At the ML-r²SCAN level, amorphous Te₂₉.₅Sr₆.₇Ti₁.₁O₅₂N₁₀.₇ (remark: a learned potential made the glass) shows an estimated gap with tail states of 2.15 eV. According to ML-r²SCAN, amorphous Al₂₃.₃Si₉.₂Sc₅.₇O₆₁.₈ (remark: a learned potential made the glass) has an estimated gap with tail states of 4.31 eV.